a (310)-oriented cubic Cu3Ir4O12 surface (Im-3) was studied in ML-r2SCAN meta-GGA, where its r²SCAN adsorption energy of Cl equals -0.75 eV.
The (001) surface of BaMg3O4 (P4/nmm) was studied in ML-r2SCAN meta-GGA, where its surface energy per unit area equals 0.73 J m-2.
Within ML-r2SCAN meta-GGA, rhombohedral Ta2Fe3AlSb (R3m) is found to have an average electron effective mass of 0.81 m0.
amorphous SiO2/HfO2 with a mixed-oxide dipole layer (75% Ti, 25% Se) was studied in ML-r2SCAN meta-GGA (remark: a learned potential made the glass; this method failed a lab check; the HfO2 is largely crystalline), where its ΔV_T equals -0.336 V.